# Estimates from a network trained on simulations

Compound; Symmetry; Functional; Lowest Drude plasma frequency [eV]
La4 N2 Sb3 U2; I4/mmm; ML-r2SCAN+rVV10; 0.68
Cd2 Cu2 Mg22 Rh1 Sc3; P4mm; ML-r2SCAN; 3.47